Machine-learning estimates, not calculations

With ML-predicted r2SCAN+rVV10, we obtain for orthorhombic GeSe(100) covered by tetragonal Ag<sub>4</sub>SiO<sub>4</sub>(101) a work of separation of 1 J/m².

Calculations on rock-salt NdTe(100) covered by WC-type ZrTe(11-20) with ML-predicted r2SCAN+rVV10 yield a work of separation of 1 J/m².

Calculations on Pm-3m CoAl(110) on R-3m Ba2NF(01-12) with ML-predicted r2SCAN+rVV10 (remark: this method failed a lab check: work of separation) yield a work of separation of 0.7 J/m².

Calculations on orthorhombic Sr<sub>2</sub>Sn(100) covered by bcc Ta(110) with ML-predicted r2SCAN+rVV10 (remark: this method failed a lab check: work of separation) yield a work of separation of 1.5 J/m².

With ML-predicted r2SCAN+rVV10, we obtain for cubic PtP<sub>2</sub>(110) covered by rhombohedral LaCuO<sub>3</sub>(01-12) (remark: this method failed a lab check: work of separation) a work of separation of 3.4 J/m².

With ML-predicted r2SCAN+rVV10, we obtain for cubic TaC(100) covered by orthorhombic YSi(111) a work of separation of 1.6 J/m².

Calculations on orthorhombic Bi<sub>2</sub>O<sub>2</sub>S(110) covered by orthorhombic Hf<sub>3</sub>AlN(001) with ML-predicted r2SCAN+rVV10 (remark: this method failed a lab check: work of separation) yield a work of separation of 2.5 J/m².

With ML-predicted r2SCAN+rVV10, we obtain for Al(111) on VSi-ended V3Si(001) (A15 structure) (remark: this method has passed no lab check, and failed one on pairs that react) a work of separation of 3.2 J/m².

Calculations on Au(111) on B-ended ZrB2(0001) (aluminium diboride structure) with ML-predicted r2SCAN+rVV10 (remark: this method has passed no lab check, and failed one on pairs that react) yield a work of separation of 2.7 J/m².

With ML-predicted r2SCAN+rVV10, we obtain for tetragonal NbP(001) covered by orthorhombic Ag<sub>3</sub>Sn(001) a work of separation of 2.9 J/m².

With ML-predicted r2SCAN+rVV10, we obtain for trirutile Bi<sub>2</sub>MgO<sub>6</sub>(101) covered by α-SnWO<sub>4</sub>(010) a work of separation of 2.5 J/m².

Calculations on PbFCl-type BaHCl(101) covered by tetragonal Zr<sub>5</sub>Te<sub>4</sub>(110) with ML-predicted r2SCAN+rVV10 (remark: this method failed a lab check: work of separation) yield a work of separation of 0.6 J/m².

With ML-predicted r2SCAN+rVV10, we obtain for orthorhombic Mo<sub>2</sub>C(010) covered by 413 MAX phase AlTi<sub>4</sub>N<sub>3</sub>(0001) a work of separation of 5.1 J/m².

Calculations on cubic SrTiO<sub>3</sub>(100) covered by orthorhombic ScSi(001) with ML-predicted r2SCAN+rVV10 (remark: this method failed a lab check: work of separation) yield a work of separation of 1.6 J/m².

With ML-predicted r2SCAN+rVV10, we obtain for Pm-3m Ni3Ge(100) on P4/nmm InBi(001) a work of separation of 1.9 J/m².

Calculations on cubic CsF(110) covered by tetragonal CdSiAs<sub>2</sub>(101) with ML-predicted r2SCAN+rVV10 yield a work of separation of 0.5 J/m².